Estimated by a model fitted to DFT

ML-predicted HSE06 run on 4H-SiC (P63mc, hexagonal), B–Li defect pair (B_Si–Li_i) finished: complex binding energy (positive means attraction) for B_Si[-1] + Li_i[+1] ⇌ (B_Si-Li_i)[0] = 1.28 eV
ML-estimated r2SCAN run on GaSb, diffusion of interstitial Au, -1 charge state finished: migration barrier = 0.66 eV
estimated HSE06 run on monoclinic ZrO2 (P21/c), Ag on Zr's site next to Se on O's site (remark: shallow levels aren't counted) finished: E(+1/-1) - E_VBM = 1.82 eV
estimated HSE06 run on bixbyite In2O3 (Ia-3, cubic), C–O defect pair (C_In–O_In) finished: complex binding energy (positive means attraction) for C_In[+1] + O_In[+1] ⇌ (C_In-O_In)[+2] = 1.18 eV
ML-estimated HSE06 run on HfSiO4 (I41/amd, tetragonal), Be–Si defect pair (Be_Hf–Si_O) finished: complex binding energy (positive means attraction) for Be_Hf[-2] + Si_O[+6] ⇌ (Be_Hf-Si_O)[+4] = 5.91 eV
ML-HSE06 run on monoclinic HfO2, As–P defect pair (As_O–P_Hf) (remark: shallow levels aren't counted) finished: E(+8/+6) - E_VBM = 0.56 eV
estimated HSE06 run on HfZrO4 (Pc, monoclinic), S–vacancy defect pair (S_O–V_Zr), chemically ordered alloy finished: complex binding energy (positive means attraction) for Fermi energy at mid-gap = 2.46 eV
ML-predicted HSE06 run on cubic Sc2O3 (Ia-3, cubic), Ca–Fe defect pair (Ca_Sc–Fe_i) (remark: shallow levels aren't counted) finished: E(0/-1) - E_VBM = 4.38 eV
ML-HSE06 run on β-Ga2O3 (C2/m, monoclinic), diffusion of interstitial Sn, neutral finished: migration barrier = 0.57 eV
surrogate HSE06 run on θ-Al2O3 (C2/m), Fe on Al's site next to Ge on Al's site (remark: shallow levels aren't counted) finished: E_CBM - E(+1/0) = 3.25 eV
surrogate r2SCAN run on tetragonal SrTiO3 (I4/mcm, tetragonal), diffusion of interstitial Al, +1 charge state finished: migration barrier = 1.16 eV
estimated HSE06 run on GaN, Sn–Y defect pair (Sn_Ga–Y_Ga) finished: complex binding energy (positive means attraction) for Fermi energy at mid-gap = -0.03 eV
surrogate HSE06 run on C (Fd-3m), Ge on C's site next to Se on C's site finished: complex binding energy (positive means attraction) for Ge_C[0] + Se_C[0] ⇌ (Ge_C-Se_C)[0] = -0.75 eV
ML-estimated HSE06 run on alpha-SnO (P4/nmm), Mn on Sn's site next to Y on Sn's site finished: complex binding energy (positive means attraction) for Fermi energy at the valence band edge = 0.07 eV
ML-predicted HSE06 run on diamond cubic Si (Fd-3m), N on Si's site next to Pd on Si's site (remark: shallow levels aren't counted) finished: E(+1/0) - E_VBM = 0.42 eV
estimated HSE06 run on β-Si3N4 (P63/m, hexagonal), P–H defect pair (P_N–H_i) (remark: shallow levels aren't counted) finished: E(+1/-1) - E_VBM = 3.29 eV